compound, space group, system, theory, remark, result
AgIn3P2Se2, "P-4m2, No. 115", "As-for-Se substitution, Δμ at the growth limit of lowest defect ΔHf", ML-r2SCAN+rVV10 with HSE06 band edges, further charges may be stable, formation energy (EF = Eg/2) 0.99 eV
TiO(SeO4), "Pnma, No. 62", -, ML-r²SCAN, -, electron effective mass 1.56 m₀
Ga4SbAs3, Cmcm, (010) surface, ML-r2SCAN+rVV10, -, VBM depth below vacuum 4.92 eV
Be3DyRhO6, "R-3c, No. 167", at a temperature of 300 K, ML-r²SCAN, -, κ_lat without phonon-isotope scattering 8.6 W m-1 K-1
BaZrSi3O9, P-6c2, -, ML-r²SCAN, -, K0 109 GPa
I4/mcm Ta2Si(101) on an I-42d AgGaSe2(110) substrate, -, -, ML-r2SCAN+rVV10 with HSE06 band edges, this method failed a lab check, φBn 0.22 eV
Ag4SnAs5Pd8Au, C2/m, -, ML-r²SCAN, -, intrinsic resistivity at 300 K 38.1 μΩ-cm
Pm-3m MgAg(111) on P42/mnm MgTa2O6(101), -, -, ML-r2SCAN+rVV10 with HSE06 band edges, this method failed a lab check, φBn 0.30 eV
1L BiOBr contacted by HfTe2, -, -, ML-r2SCAN+rVV10 with HSE06 band edges, this method failed a lab check, φBn 0.00 eV
amorphous Sc0.7Ti0.3O1.65/GaN interface, -, -, ML-r2SCAN with hybrid band edges, a learned potential made the glass; this method failed a lab check, ΔEc (Sc0.7Ti0.3O1.65 minus GaN) 1.26 eV
TiN on InAs(110), -, -, ML-r²SCAN, -, specific interface energy γi 1.80 J/m^2
Ca3MgIn2, "P4/mmm, No. 123", -, ML-r²SCAN, -, formation energy -0.40 eV per atom